Machine-learning estimates, not calculations

ML-r²SCAN+rVV10 gives P63/mcm Ti5Si3(0001) on Pnma Cd2GeAs4(100) (remark: this method failed a lab check: work of separation) a work of interfacial separation of 2.66 J m-2.
ML-r²SCAN+rVV10 predicts that I-42d CuInS2(110) on Cmce BaB2Se6(001) has a work of interfacial separation of 0.34 J m-2.
ML-r²SCAN+rVV10 predicts that Pm-3m YbHg(100) on Ibam Ti6Ge5(010) has a work of interfacial separation of 2.32 J m-2.
ML-r²SCAN+rVV10 gives Fm-3m YB12(110) on P2/c InNbO4(010) (remark: this method failed a lab check: work of separation) a work of interfacial separation of 2.23 J m-2.
ML-r²SCAN+rVV10 gives C2/m Pt3Si(110) on Pm-3m RuAl(111) a work of interfacial separation of 4.37 J m-2.
ML-r²SCAN+rVV10 predicts that P63/mmc Ti2AlN(0001) on P-31c Ti3O(10-11) has a work of interfacial separation of 3.85 J m-2.
ML-r²SCAN+rVV10 gives Fd-3m LuRh2(110) on R-3m TlSbTe2(10-14) (remark: this method failed a lab check: work of separation) a work of interfacial separation of 2.38 J m-2.
ML-r²SCAN+rVV10 predicts that Fd-3m ZrMo2(100) on P4/mmm MnIr(112) has a work of interfacial separation of 4.68 J m-2.
ML-r²SCAN+rVV10 predicts that R-3 BaSnF6(10-10) on Pnma NaMgF3(101) has a work of interfacial separation of 0.64 J m-2.
ML-r²SCAN+rVV10 gives R-3m Sb(0001) on P2_1/c XeF3(10-1) (remark: this method failed a lab check: work of separation) a work of interfacial separation of 1.31 J m-2.
ML-r²SCAN+rVV10 gives Cmcm ScGe2(010) on P6_3/mcm Zr5Al3C(10-10) a work of interfacial separation of 3.52 J m-2.
ML-r²SCAN+rVV10 predicts that Fdd2 PtF4(100) on P4/nmm LaOCl(001) has a work of interfacial separation of 1.03 J m-2.